formula, space group, case, theory, remark, result
(001) monoclinic copper thorium sulfide Cu2Th3S7 surface, "P2_1/c, No. 14", from the bulk band edges, ML-DFT-HSE06, -, IP 5.7 eV
Hf2VAu, P4/mmm, -, ML-DFT-r2SCAN, -, plasma frequency ω_p 3.4 eV
CoAg8B8Ru15, P3, -, ML-DFT-r2SCAN, -, shear elastic modulus 76 GPa
ZrRh3/β-Ga2O3(-201), -, -, ML-r²SCAN with HSE06 band edges, this method failed a lab check, Φ_Bn 0.1 eV
orthorhombic bismuth gallium titanium sulfide BiGaTiS5, "P2_12_12_1, No. 19", -, ML-r²SCAN+rVV10, -, estimated band gap E_g 0.9 eV
amorphous SiB0.667 (ρ = 2.336 g/cm³), -, -, ML-r²SCAN+rVV10, a learned potential made the glass, tensile modulus 146 GPa
hexagonal Sr-Co compound SrCo3, "P6_3/mmc, No. 194", -, ML-DFT-r2SCAN, -, bulk elastic modulus 68 GPa
"amorphous Zr–Al–Hf–Si–O–N (14.1 at.% Zr, 12.2 at.% Al, 6.1 at.% Hf, 5.7 at.% Si, 45.8 at.% O and 16.1 at.% N)", -, -, ML-r²SCAN+rVV10, a learned potential made the glass, formation energy per atom -2.9 eV atom⁻¹
La4PtAg3, Pmm2, -, ML-DFT-r2SCAN, -, plasma frequency ω_p 3.4 eV
In0.3125Ga0.6875As/AlP0.375Sb0.625 on Ge(001), -, -, ML-HSE06+SOC, this method failed a lab check, CBO (second layer − the first layer) 0.3 eV
"interface of lanthanum gallate with barium titanate, coherently strained to (001)-oriented AgNbO3", -, -, an ML model of a dielectric-dependent hybrid+SOC, this method failed a lab check, CBO (second layer − the first layer) -2.2 eV
Er3Si5/Cd2SeTe(110), -, -, ML-DFT-r2SCAN, -, interface energy per unit area -0.3 J/m²
orthorhombic strontium zinc oxide SrZnO2, "Pna2_1, No. 33", hydrogen interstitial, ML-DD-RSH-CAM, further charges may be stable, charge-state transition level (+/0) referenced to the VBM 4.8 eV
MgCoFe4O8, R3m, "Mg migration by the interstitial mechanism, charge: 2, path: the easiest", ML-HSE06 on a learned potential's paths, -, activation energy for migration 0.5 eV
(111) tetragonal Co-Ga-Al compound CoGaAl2 surface, "P4_2/mnm, No. 136", -, ML-DFT-r2SCAN, -, work function φ 4.3 eV
(010) orthorhombic TaMgSbO6 surface, "Pna2_1, No. 33", -, ML-DFT-r2SCAN, -, surface formation energy 1.4 J/m²